## AgNb₃O₈ (space group Ibam), La_Ag
ML-HSE results
remark: further charges may be stable
transition level above valence band (+1/0): 2.95 eV